Estimated by a model fitted to DFT

Calculations on a complex of an Al vacancy and a Fe dopant on an Al site in θ-aluminum oxide with estimated hybrid DFT (HSE06) (remark: shallow levels aren't counted) yield a transition level above valence band (0/-1) of 1.25 eV. With ML-estimated hybrid DFT (HSE06), we obtain for a complex of Be in an interstitial position and O on the Si site in alpha-quartz silica (remark: shallow levels aren't counted) a transition level above valence band (+2/+1) of 1.4 eV.